Machine-learning estimates, not calculations

Calculations on Pt3Sn(111) on top of CaWO4(001) (scheelite structure) with estimated r2SCAN+rVV10 (remark: this method failed a lab check: a work of adhesion's change between two substrates) yield a work of separation W_sep of 0.49 J/m^2.
With estimated r2SCAN+rVV10, we obtain for MnBi(10-10) [P63/mmc] on an Ag(110) [Fm-3m] substrate a work of separation W_sep of 1.42 J/m^2.
Calculations on Ir2P(100) [Fm-3m] on a RuAl(100) [Pm-3m] substrate with estimated r2SCAN+rVV10 yield a work of separation W_sep of 5.43 J/m^2.
With estimated r2SCAN+rVV10, we obtain for P42/mnm IrO2(110) on R-3m La2GeI2(0001) (remark: this method failed a lab check: work of separation) a work of separation W_sep of 0.44 J/m^2.
Calculations on Al(111) on RuO2(110) (rutile structure) with estimated r2SCAN+rVV10 (remark: this method has passed no lab check, and failed one on pairs that react) yield a work of separation W_sep of 3.48 J/m^2.
Calculations on Pm-3m Ti3AlN(111) on I4/mmm In(101) with estimated r2SCAN+rVV10 yield a work of separation W_sep of 2.33 J/m^2.
Calculations on NbRu(111) [P4/mmm] on a K2Te(110) [Fm-3m] substrate with estimated r2SCAN+rVV10 (remark: this method failed a lab check: work of separation) yield a work of separation W_sep of 1.15 J/m^2.
With estimated r2SCAN+rVV10, we obtain for PaAs(100) [Fm-3m] on an AuSn4(010) [Ccce] substrate a work of separation W_sep of 1.37 J/m^2.
With estimated r2SCAN+rVV10, we obtain for TiB2(10-12) [P6/mmm] on a BN(110) [F-43m] substrate (remark: this method failed a lab check: work of separation) a work of separation W_sep of 1.78 J/m^2.
Calculations on P63/mmc LiNbO2(0001) on Cmc21 Si2N2O(010) with estimated r2SCAN+rVV10 yield a work of separation W_sep of 1.14 J/m^2.
Calculations on Fm-3m NiSi2(110) on P63/mmc Ru(10-10) with estimated r2SCAN+rVV10 yield a work of separation W_sep of 4.23 J/m^2.
Calculations on LaGa2(10-11) [P6/mmm] on a Bi2Te2Se(0001) [R-3m] substrate with estimated r2SCAN+rVV10 (remark: this method failed a lab check: work of separation) yield a work of separation W_sep of 0.67 J/m^2.
With estimated r2SCAN+rVV10, we obtain for LiGa(111) [Fd-3m] on a NiTe2(0001) [P-3m1] substrate a work of separation W_sep of 0.89 J/m^2.
With estimated r2SCAN+rVV10, we obtain for Ag(111) on top of Ti-ended Ti3SiC2(0001) (312 MAX structure) (remark: this method has passed no lab check, and failed one on pairs that react) a work of separation W_sep of 3.31 J/m^2.
Calculations on P6422 TaSi2(10-11) on Fm-3m PtSn2(111) with estimated r2SCAN+rVV10 yield a work of separation W_sep of 1.82 J/m^2.
With estimated r2SCAN+rVV10, we obtain for Sc(0001) on top of Pd2Si(10−11) (Fe2P structure) (remark: this method has passed no lab check, and failed one on pairs that react) a work of separation W_sep of 3.68 J/m^2.
With estimated r2SCAN+rVV10, we obtain for W(110) on top of B-ended ReB2(0001) (rhenium diboride structure) (remark: this method has passed no lab check, and failed one on pairs that react) a work of separation W_sep of 4.92 J/m^2.
Calculations on ZrO2(110) [Fm-3m] on a NaMgF3(010) [Pnma] substrate with estimated r2SCAN+rVV10 yield a work of separation W_sep of 1.26 J/m^2.
Calculations on MnPt(101) [P4/mmm] on a KLaTe2(01-12) [R-3m] substrate with estimated r2SCAN+rVV10 (remark: this method failed a lab check: work of separation) yield a work of separation W_sep of 1.23 J/m^2.
Calculations on VTc(100) [Pm-3m] on a ZnCl2(100) [Pna21] substrate with estimated r2SCAN+rVV10 (remark: this method failed a lab check: work of separation) yield a work of separation W_sep of 1.89 J/m^2.
Calculations on P63/mmc Ti2GaN(0001) on Fd-3m YPt2(111) with estimated r2SCAN+rVV10 yield a work of separation W_sep of 4.83 J/m^2.
With estimated r2SCAN+rVV10, we obtain for P63/mmc Tc(10-11) on P63/mmc Cd(0001) a work of separation W_sep of 2.77 J/m^2.
With estimated r2SCAN+rVV10, we obtain for P63/mmc Lu(10-10) on C2/m TaAs2(20-1) a work of separation W_sep of 3.26 J/m^2.
With estimated r2SCAN+rVV10, we obtain for Pmmn Cu3Ge(100) on R-3m RbYS2(10-14) (remark: this method failed a lab check: work of separation) a work of separation W_sep of 0.64 J/m^2.
With estimated r2SCAN+rVV10, we obtain for TaN(10-10) [P-6m2] on a CuBSe2(110) [I-42d] substrate (remark: this method failed a lab check: work of separation) a work of separation W_sep of 0.64 J/m^2.
Calculations on ThNiSn(110) [F-43m] on an AlTaO4(010) [Pbcn] substrate with estimated r2SCAN+rVV10 yield a work of separation W_sep of 1.4 J/m^2.
With estimated r2SCAN+rVV10, we obtain for P63/mmc Zn(0001) on P6422 TaSi2(0001) a work of separation W_sep of 2.22 J/m^2.
With estimated r2SCAN+rVV10, we obtain for C2/m TaTe2(20-1) on Pnma Ni2Ge(001) a work of separation W_sep of 1.45 J/m^2.
Calculations on CdSe(110) [F-43m] on a ScNiSb(110) [F-43m] substrate with estimated r2SCAN+rVV10 yield a work of separation W_sep of 1.66 J/m^2.
With estimated r2SCAN+rVV10, we obtain for YB12(110) [Fm-3m] on a PtIn2(110) [Fm-3m] substrate a work of separation W_sep of 2.26 J/m^2.
With estimated r2SCAN+rVV10, we obtain for Ag(110) [Fm-3m] on a NdTe(100) [Fm-3m] substrate a work of separation W_sep of 1.17 J/m^2.
With estimated r2SCAN+rVV10, we obtain for NaF(100) [Fm-3m] on a DyNiSb(100) [F-43m] substrate a work of separation W_sep of 0.64 J/m^2.